# A fitted model's guesses for materials that may not exist (not simulated directly)

Nb2Ta4O9 (R3) / ML-r2SCANh / mass per unit volume 9 g cm⁻³